Estimates for ideal, clean interfaces

With ML-r2SCAN+rVV10, we obtain for the MgAu(111) [Pm-3m]/Cd(0001) [P6_3/mmc] interface a work of interfacial separation of 1.49 J m-2.
Calculations on the Pd2B(110) [Pnnm]/Mo2C(101) [Pbcn] interface with ML-r2SCAN+rVV10 yield a work of interfacial separation of 3.81 J m-2.
Calculations on the Bi2Se3(0001) [R-3m]/BeS(111)A [F-43m] interface with ML-r2SCAN+rVV10 yield a work of interfacial separation of 0.26 J m-2.
Calculations on P63/mcm Hf5Si3(10-10) on Fd-3m HfMo2(100) with ML-r2SCAN+rVV10 yield a work of interfacial separation of 4.42 J m-2.
Calculations on the CuAu(101)–IrO2(101) interface with ML-r2SCAN+rVV10 (remark: this method has passed no lab check, and failed one on pairs that react) yield a work of separation (WoS) of 1.8 J m-2.
With ML-r2SCAN+rVV10, we obtain for Al(001) on MoB2(01−12) (rhombohedral MoB2 structure) (remark: this method has passed no lab check, and failed one on pairs that react) a work of separation (WoS) of 3.28 J m-2.
With ML-r2SCAN+rVV10, we obtain for the ZrC(100) [Fm-3m]/V2C(111) [Pbcn] interface a work of interfacial separation of 3.21 J m-2.
Calculations on the Cu15Si4(110) [I-43d]/Mo2GaC(10-12) [P6_3/mmc] interface with ML-r2SCAN+rVV10 yield a work of interfacial separation of 3.37 J m-2.